Approximate values from a learned model (not simulated directly):

ML-DFT-r2SCAN run on monoclinic Mn3Am2Sb4S12 (No. 12) finished: E_form (SOC) = -0.96 eV per atom
ML-DFT-r2SCAN run on orthorhombic Ba2TiAu3Al4 (No. 26) finished: interband imaginary permittivity ε″ at 0.75 eV = 43.0